Surrogate-model predictions

wurtzite GaN, potassium dopant on a gallium site complexed with a hafnium dopant on a gallium site (K_{Ga}–Hf_{Ga}) by ML-estimated DFT-HSE06 (remark: shallow levels aren't counted) => trap level E_t − E_v (0/-) 0.99 eV